Machine-learning estimates, not calculations

Task: estimate the ML-estimated r2SCAN+rVV10 result for the Zr-terminated SrZrO3(101)/Cd(0001) interface (remark: this method failed a lab check: a work of adhesion's change between two substrates).
Answer: interfacial work of separation 0.64 J/m²